| Crystal | Space group | System | Theory | Result |
|---|---|---|---|---|
| monoclinic Fr2SnTeS2 | #12 | (0 0 1) facet | ML-r2SCAN+rVV10 | specific surface energy 0.19 J/m^2 |
| triclinic Zr2Fe2Ni3Ge5Rh | #2 | Fe vacancy hopping, path: the easiest | ML-r2SCAN on a learned potential's paths | activation barrier for hopping 1.81 eV |